These calculated values have been blurred a little, so none is exact.

The table lists the approximate r2SCAN+rVV10 with HSE06 band edges valence band lineup (ZrS2 measured from PtSTe) for monolayer PtSTe stacked on monolayer ZrS2 (remark: unreliable, as it has next to no gap; this method failed a lab check: barrier for holes) as -1.78 eV.
The approximate r2SCAN+rVV10 with HSE06 band edges number for the valence band lineup (MoSTe measured from PtTeS) of monolayer PtTeS stacked on monolayer MoSTe (remark: unreliable, as it has next to no gap; this method failed a lab check: barrier for holes) is about 1.12 eV.
In the case of monolayer GaSe stacked on monolayer antimonene (remark: this method failed a lab check: barrier for holes), the valence band lineup (antimonene measured from GaSe) from approximate r2SCAN+rVV10 with HSE06 band edges is 1.5 eV.
We report the approximate r2SCAN+rVV10 with HSE06 band edges valence band lineup (GeBi2Te4 measured from LaOBr) for monolayer LaOBr stacked on monolayer GeBi2Te4 (remark: this method failed a lab check: barrier for holes) as about 2.3 eV.
Question: For monolayer PtSSe stacked on monolayer Mo0.25W0.75Te2 (remark: this method failed a lab check: barrier for holes), what is the valence band lineup (Mo0.25W0.75Te2 measured from PtSSe) in approximate r2SCAN+rVV10 with HSE06 band edges? Answer: about 1.4 eV.
Note that the approximate r2SCAN+rVV10 with HSE06 band edges valence band lineup (phosphorene measured from MoSe2) for monolayer MoSe2 stacked on monolayer phosphorene (remark: this method failed a lab check: barrier for holes) is about 0.92 eV.
We report the approximate r2SCAN+rVV10 with HSE06 band edges valence band lineup (ZrSeS measured from WSeS) for WSeS on ZrSeS (remark: this method failed a lab check: barrier for holes) as -0.6 eV.
Question: For monolayer GeH stacked on monolayer MgPSe3 (remark: this method failed a lab check: barrier for holes), what is the valence band lineup (MgPSe3 measured from GeH) in approximate r2SCAN+rVV10 with HSE06 band edges? Answer: -1.69 eV.
What does approximate r2SCAN+rVV10 with HSE06 band edges give for the valence band lineup (BiTeI measured from SnS2) of SnS2 on BiTeI (remark: this method failed a lab check: barrier for holes)? 0.8 eV.
With the approximate r2SCAN+rVV10 with HSE06 band edges functional, the valence band lineup (WS2 measured from LaOBr) for monolayer LaOBr stacked on monolayer WS2 (remark: this method failed a lab check: barrier for holes) works out to 2.27 eV.
The approximate r2SCAN+rVV10 with HSE06 band edges value of the valence band lineup (HfNBr measured from Bi2Se3) for Bi2Se3 on HfNBr (remark: this method failed a lab check: barrier for holes) is about -0.66 eV.
Result for monolayer AlOCl stacked on monolayer SnS (remark: this method failed a lab check: barrier for holes), approximate r2SCAN+rVV10 with HSE06 band edges level, valence band lineup (SnS measured from AlOCl): 3.70 eV.
Applied to antimonene on TeO2 (remark: this method failed a lab check: barrier for holes), approximate r2SCAN+rVV10 with HSE06 band edges gives the valence band lineup (TeO2 measured from antimonene) as about -1.94 eV.
Approximate r2SCAN+rVV10 with HSE06 band edges valence band lineup (PtTeSe measured from BN) for BN on PtTeSe (remark: this method failed a lab check: barrier for holes): about 0.67 eV.
Property: valence band lineup (HfSe2 measured from BiBrTe); system: BiBrTe on HfSe2 (remark: this method failed a lab check: barrier for holes); approximate r2SCAN+rVV10 with HSE06 band edges value: 0.11 eV.
